Estimated by a model fitted to DFT

At the ML-r2SCAN+rVV10 level, the tetragonal NbAs (103)/tetragonal Ta$_2$Ni (211) interface shows a work of separation W$_{sep}$ of 3.82 J m⁻².
According to ML-r2SCAN+rVV10, Aem2 Ta3S2(010) on Fm-3m Ni(111) has a work of separation W$_{sep}$ of 1.55 J m⁻².